# A fitted model's guesses for real and hypothetical materials (not simulated directly)

compound, functional, remark, result
"In₀.₄₃₇₅Al₀.₅₆₂₅As₀.₂₅P₀.₇₅/In₀.₄₃₇₅Al₀.₂₅Ga₀.₃₁₂₅P heterostructure, strained to Al₀.₇₅Ga₀.₂₅P (001)", ML-HSE06 + SOC, this method failed a lab check, Ev(In₀.₄₃₇₅Al₀.₅₆₂₅As₀.₂₅P₀.₇₅) - Ev(In₀.₄₃₇₅Al₀.₂₅Ga₀.₃₁₂₅P) 0.04 eV
"InAlAs (In fraction 0.6875)/InAlSb (In fraction 0.1875) heterostructure, strained to AlAs₀.₁₂₅Sb₀.₈₇₅ (001)", ML-HSE06 + SOC, this method failed a lab check, Ev(In₀.₆₈₇₅Al₀.₃₁₂₅As) - Ev(In₀.₁₈₇₅Al₀.₈₁₂₅Sb) -0.42 eV
"AlGaN (Al fraction 0.1875)/In₀.₀₆₂₅Al₀.₁₈₇₅Ga₀.₇₅N heterostructure, strained to GaN (101̄0)", ML-HSE06 + SOC, this method failed a lab check, Ev(Al₀.₁₈₇₅Ga₀.₈₁₂₅N) - Ev(In₀.₀₆₂₅Al₀.₁₈₇₅Ga₀.₇₅N) -0.06 eV
"InP/Al₀.₄₃₇₅Ga₀.₅₆₂₅As₀.₆₂₅P₀.₃₇₅ heterostructure, strained to InP (001)", ML-HSE06 + SOC, this method failed a lab check, Ev(InP) - Ev(Al₀.₄₃₇₅Ga₀.₅₆₂₅As₀.₆₂₅P₀.₃₇₅) -0.31 eV